Properties predicted by machine learning for possibly hypothetical materials:

| compound | space group | method | K0 [GPa] |
|---|---|---|---|
| Ti2Co2N3 | R-3m | ML-r²SCAN | 240 |